According to ML-r2SCAN, La₃Ca₂Ag₄ [C2/m, monoclinic] has a reflectivity (633 nm) of 66.1 %.
According to ML-r2SCAN, Hf₃NiGa₂Al₃ [P-62m, hexagonal] has a reflectivity (633 nm) of 52.8 %.